{"compound": "monoclinic Mo4Au3In", "space_group": "C2/m, no. 12", "method": "ML-r2SCAN", "interband ε2 (5 eV)": 9.8}
{"compound": "monoclinic TiIr2Zn2", "space_group": "P21/m, no. 11", "method": "ML-r2SCAN", "interband ε2 (5 eV)": 10.9}
{"compound": "Zn6Al2Sb", "space_group": "Immm", "method": "ML-r2SCAN", "interband ε2 (5 eV)": 2.19}
{"compound": "tetragonal Pd9Bi2Au", "space_group": "P4/mmm, no. 123", "method": "ML-r2SCAN", "interband ε2 (5 eV)": 5.94}
{"compound": "YMg2PtAu2In3", "space_group": "Amm2", "method": "ML-r2SCAN", "interband ε2 (5 eV)": 5.13}
{"compound": "Sc4Cu2Ga5", "space_group": "P2/m", "method": "ML-r2SCAN", "interband ε2 (5 eV)": 9.5}
{"compound": "tetragonal LiZrSe2", "space_group": "I41/amd, no. 141", "method": "ML-r2SCAN+rVV10", "interband ε2 (5 eV)": 8.6}
{"compound": "Pt6AuZn", "space_group": "P4/mmm", "method": "ML-r2SCAN", "interband ε2 (5 eV)": 5.10}